A fitted model's guesses (not calculations).

Ca6HfO8 (space group Fm-3m, no. 225) by ML-GW (G0W0 from r²SCAN) => estimated bandgap energy 6.88 eV
KLiTlCl3 (space group P21/m) by ML-HSE => estimated bandgap energy 4.78 eV